# Estimates from a network trained on simulations for known or invented materials (not calculations)

We ran ML-r²SCAN+rVV10 on Cd3ZnS4 (P6_3mc) and found that its hole mass is 1.16 m_e.

When La2(TeO3)3 (Pnma) is calculated with ML-r2SCAN, the formation energy is -2.14 eV per atom.